About these data: all values are estimated by a machine-learned model of the named method and are neither calculated nor measured. Some random noise has been added.

Density functional theory with ML-estimated HSE06 puts the pairing energy (isolated neutral defects minus neutral pair, positive if bound) for the Ru_i defect immediately neighbouring the Ti_B substitutional defect in BAs (F-43m) at about 2.6 eV.
We consider the NiAl(110)/anti-CdI2-type Ta2C(01-12) boundary decorated with F at a dose of 8.8e14 cm^-2 (remark: this method has passed no lab check, and failed one on pairs that react), for which the ML-estimated r2SCAN+rVV10 work of separation (relaxed separated slabs minus the joined interface, per unit area, with the impurity on its preferred side) is 1.22 J/m².
The ML-estimated r2SCAN+rVV10 number for the work of separation after relaxation of the interface between Pd(111) and Si2N2O(110) (sinoite structure) containing 4.0e14 atoms/cm² of C (remark: this method failed its lab check) is 2.2 J/m².
In this work, the interstitial-to-cluster binding energy for the S_i defect bound to the vacancy-centred Sb2V cluster in silicon (remark: all defects neutral) at the ML-estimated HSE06 level is 3.5 eV.
In ML-estimated HSE06, the pair binding strength (energy by which the neutral pair lies below its separate neutral constituents) associated with bixbyite In2O3 with the Li interstitial sitting right next to a single Au atom replacing In is 1.74 eV.
For a system consisting of Cr at a site normally held by Si paired with an interstitial Al atom at nearest-neighbour distance in SiGe, ordered as zinc blende (the real alloy is random), the ML-estimated HSE06 binding energy (drop in energy from two distant neutral defects to one neutral pair) is about 1.73 eV.
System: Cu(111)/orthorhombic perovskite-type LaGaO3(100) with F impurities at 1.0e15 cm⁻² between film and substrate (remark: not checked against measurements); functional: ML-estimated r2SCAN; work of separation (relaxed, with the impurity staying on whichever surface gives the lower energy): 1.4 J/m2.
Note that the ML-estimated r2SCAN segregation energy (energy change on moving the dopant from inside the semiconductor to its most stable interface site) for interstitial Pt located at the Si(001)/amorphous SnO2 boundary (remark: an idealized interface; a learned potential made the glass) is -0.6 eV.
Going by ML-estimated HSE06, the interstitial binding energy (relative to the existing neutral cluster and a distant neutral interstitial, positive if bound) for an extra O atom between lattice sites held at a complex of one vacancy and two C on adjoining lattice sites in Ge (Fd-3m) should be 2.23 eV.
Our ML-estimated r2SCAN+rVV10 estimate of the work of adhesion (energy per area to part the interface into relaxed surfaces, leaving the impurity where the energy is lower) for Ta-ended tungsten carbide-type TaN(10-11) coated with Ga(010), with 5.2e14 S atoms per square centimetre at the boundary (remark: this method has passed no lab check, and failed one on pairs that react) is 1.6 J/m2.
Question: For an interface holding H impurities at 3.3e14 cm⁻² between Pt(111) and corundum-type In2O3(11-20) (remark: not checked against measurements), what is the relaxed work of separation (cost per unit area of detaching the film, with the impurity on the more favourable face) in ML-estimated r2SCAN? Answer: 0.9 J/m2.
Our ML-estimated HSE06 estimate of the pair binding energy for the Re-on-Ge substitution directly beside In occupying one Ge site in SiGe (remark: all defects neutral) is -0.1 eV.
In the case of a defect pair in SiGe, ordered as zinc blende (the real alloy is random) with Sc substituting for Ge next to an empty Ge lattice site, the pair binding energy (energy of the isolated neutral defects minus that of the neutral pair) from ML-estimated HSE06 is 2.9 eV.
In the ML-estimated r2SCAN description of a single S interstitial at an interface site in the NiGa/SiGe(110) stack (remark: an idealized interface), the segregation energy is -2.57 eV.
For the O vacancy adjacent to substitutional Sr on the In site in In2O3 (Ia-3) (remark: all defects neutral), ML-estimated HSE06 gives the defect-pair binding energy as 3.7 eV.
